Surrogate-model predictions

tetragonal CsAuCl3(112)/cubic cesium hexachloroplumbate(IV) (110) interface by ML-predicted r2SCAN+rVV10 => work of separation 0.16 J/m2
C40 tantalum digermanide (0001)/hexagonal vanadium aluminum carbide (0001) interface by ML-predicted r2SCAN+rVV10 => work of separation 5.38 J/m2
tetragonal Pt3Ge(112)/trigonal tantalum hemicarbide (01-11) interface by ML-predicted r2SCAN+rVV10 => work of separation 4.2 J/m2
cubic YPt3(100)/trigonal AgScSe2(0001) interface by ML-predicted r2SCAN+rVV10 (remark: this method failed a lab check: work of separation) => work of separation 1.59 J/m2
P6/mmm NdGa2(10-11) on P21/m Ir4Si5(10-1) by ML-predicted r2SCAN+rVV10 => work of separation 2.6 J/m2
P-6m2 LiPd(0001) on R-3m KSmS2(10-14) by ML-predicted r2SCAN+rVV10 (remark: this method failed a lab check: work of separation) => work of separation 1.21 J/m2
tetragonal Nb5Ge3(110)/cubic LaPb3(100) interface by ML-predicted r2SCAN+rVV10 => work of separation 2.23 J/m2
cubic rubidium iodide (110)/skutterudite iridium triarsenide (110) interface by ML-predicted r2SCAN+rVV10 => work of separation 0.55 J/m2